CuBSe2 (101) (I-42d)/GaAs (110) (F-43m) by ML-r2SCAN+rVV10 with HSE06 band edges -> valence band offset Ev(film) − Ev(substrate) -0.04 eV